Estimates, from a fitted model

Columns: ML-estimated energy gap [eV]; ML-estimated hardness [gigapascals]; ML-estimated incompressibility [GPa]; ML-estimated shear modulus μ [GPa]; ML-estimated atomic volume [Å^3]
Tl4As2S5 | 1.8, 0.349, 20, 7.6, 26.2
Sb4Pb3S10 | 1.5, 0.68, 30, 16.2, 24.8
K2Pt3S4 | 1.9, 1.76, 26, 9.3, 23.6
MnH8C4O2 | 4.1, 1.88, 20, 10.1, 8.88
Al3V4Ag3Se4O24 | 2.5, 5.4, 56, 34.3, 12.91
Rb3VO4 | 4.0, 1.60, 32, 11.8, 20.2
LiGaS0.5Se1.5 | 3.3, 2.38, 44, 19.7, 22.2
KIn(IO3)4 | 4.2, 2.37, 27, 16.3, 16.20